Surrogate-model predictions

ML-predicted HSE06 run on low quartz (SiO2), magnesium–nitrogen complex (Mg_Si–N_i) finished: E_b for neutral pair from neutral constituents (> 0 is attractive) = 3.91 eV
ML-predicted HSE06 run on rhombohedral LaAlO3 in R-3c, #167, calcium–manganese complex (Ca_La–Mn_i) finished: E_b for (Ca_La-Mn_i)^{+2} from Ca_La^{-1} + Mn_i^{+3} (> 0 is attractive) = 1.07 eV
estimated HSE06 run on HfZrO4 in Pc, Be on Hf's site next to Y on Zr's site, an ordered alloy finished: E_b for (Be_Hf-Y_Zr)^{0} from Be_Hf^{+1} + Y_Zr^{-1} (> 0 is attractive) = 1.18 eV
estimated HSE06 run on zinc-blende BN, germanium–lithium complex (GeB–LiB) finished: E_b for neutral pair from neutral constituents (> 0 is attractive) = 5.7 eV
ML-predicted HSE06 run on wurtzite AlN, bromine–hydrogen complex (Br_N–H_i) finished: E_b for (Br_N-H_i)^{+1} from Br_N^{+2} + H_i^{-1} (> 0 is attractive) = 1.74 eV
estimated HSE06 run on wurtzite GaN in P63mc, Fe on Ga's site next to Nb on Ga's site finished: E_b for neutral pair from neutral constituents (> 0 is attractive) = 0.69 eV
estimated HSE06 run on cubic Sc2O3 in Ia-3, Hf on Sc's site next to Sr on Sc's site finished: E_b for (Hf_Sc-Sr_Sc)^{-1} from Hf_Sc^{0} + Sr_Sc^{-1} (> 0 is attractive) = 0.15 eV
ML-estimated HSE06 run on ZnTe in F-43m, interstitial H next to interstitial Na finished: E_b for (H_i-Na_i)^{+2} from H_i^{+1} + Na_i^{+1} (> 0 is attractive) = -0.2 eV